Machine-learning estimates, not calculations

Task: estimate the ML-r²SCAN+rVV10 result for TmIn$_3$(100) (Pm$\bar{3}$m)/V$_3$B$_2$(100) (P4/mbm).
Answer: work of separation 3.27 J/m²

Task: estimate the ML-r²SCAN+rVV10 result for copper(100) (Fm$\bar{3}$m)/FeNi$_3$(111) (Pm$\bar{3}$m).
Answer: work of separation 3.72 J/m²

Q: What does ML-r²SCAN+rVV10 give for barium stannate (110) (Pm$\bar{3}$m)/strontium hafnate (001) (Pnma)?
A: The work of separation is 3.36 J/m².

Q: What does ML-r²SCAN+rVV10 give for Pt(001) on B-ended MgB2(0001) (aluminium diboride structure) (remark: this method has passed no lab check, and failed one on pairs that react)?
A: The work of separation is 4.9 J/m².

Q: What does ML-r²SCAN+rVV10 give for lanthanum hexaboride (111) (Pm$\bar{3}$m)/CaTi$_2$O$_4$(010) (Cmcm)?
A: The work of separation is 1.67 J/m².

Task: estimate the ML-r²SCAN+rVV10 result for aluminum(100) (Fm$\bar{3}$m)/dimolybdenum boride (001) (I4/mcm).
Answer: work of separation 4.37 J/m²

Task: estimate the ML-r²SCAN+rVV10 result for tantalum dioxide (100) (P4$_2$/mnm)/vanadium aluminum carbide (0001) (P6$_3$/mmc).
Answer: work of separation 3.65 J/m²

Q: What does ML-r²SCAN+rVV10 give for beryllium(0001)/BaO-terminated barium zirconate (001) (remark: this method failed a lab check: a work of adhesion's change between two substrates)?
A: The work of separation is 0.88 J/m².

Q: What does ML-r²SCAN+rVV10 give for zirconium pentatelluride (010) (Cmcm)/niobium disilicide (10$\bar{1}$1) (P6$_2$22)?
A: The work of separation is 1.13 J/m².

Task: estimate the ML-r²SCAN+rVV10 result for BaCu$_2$S$_2$(100) (Pnma)/beryllium selenide (100) (F$\bar{4}$3m).
Answer: work of separation 1.37 J/m²

Q: What does ML-r²SCAN+rVV10 give for Cmcm La3TaO7(001) on Fm-3m HgF2(110)?
A: The work of separation is 2.15 J/m².

Task: estimate the ML-r²SCAN+rVV10 result for copper(I) iodide (111)B (F$\bar{4}$3m)/RuGa$_2$(001) (Fddd).
Answer: work of separation 0.72 J/m²

Task: estimate the ML-r²SCAN+rVV10 result for Ti$_2$AlN(0001) (P6$_3$/mmc)/copper dialuminide (101) (I4/mcm).
Answer: work of separation 3.91 J/m²

Task: estimate the ML-r²SCAN+rVV10 result for Ta$_2$Se(001) (P4/nmm)/titanium monosilicide (210) (Pnma).
Answer: work of separation 0.72 J/m²

Q: What does ML-r²SCAN+rVV10 give for Im-3m Cs(111) on Fm-3m HfB12(111)?
A: The work of separation is 1.18 J/m².

Task: estimate the ML-r²SCAN+rVV10 result for Sc$_3$InN(110) (Pm$\bar{3}$m)/Nb$_3$Te$_4$(10$\bar{1}$0) (P6$_3$/m).
Answer: work of separation 1.66 J/m²

Task: estimate the ML-r²SCAN+rVV10 result for antimony trisulfide (100) (Pnma)/Sb$_2$AsS$_2$(20$\bar{1}$) (C2/m).
Answer: work of separation 0.33 J/m²

Task: estimate the ML-r²SCAN+rVV10 result for Fm-3m Fe3Si(111) on Fm-3m Au(100).
Answer: work of separation 3.34 J/m²

Q: What does ML-r²SCAN+rVV10 give for LaCuO$_3$(11$\bar{2}$0) (R$\bar{3}$c)/molybdenum trioxide (100) (Pnma) (remark: this method failed a lab check: work of separation)?
A: The work of separation is 0.34 J/m².

Task: estimate the ML-r²SCAN+rVV10 result for Ti$_3$O(10$\bar{1}$1) (P$\bar{3}$1c)/molybdenum dioxide (100) (P4$_2$/mnm).
Answer: work of separation 4.13 J/m²

Q: What does ML-r²SCAN+rVV10 give for nickel diantimonide (010) (Pnnm)/niobium gallium carbide (0001) (P6$_3$/mmc)?
A: The work of separation is 2.83 J/m².

Q: What does ML-r²SCAN+rVV10 give for hafnium oxide (100) (P4$_2$/nmc)/krypton difluoride (101) (I4/mmm)?
A: The work of separation is 1.1 J/m².

Task: estimate the ML-r²SCAN+rVV10 result for R-3m PtCoO2(11-20) on P6/mmm TaB2(0001).
Answer: work of separation 4.24 J/m²

Task: estimate the ML-r²SCAN+rVV10 result for YNi$_2$(111) (Fd$\bar{3}$m)/scandium diboride (10$\bar{1}$1) (P6/mmm).
Answer: work of separation 3.22 J/m²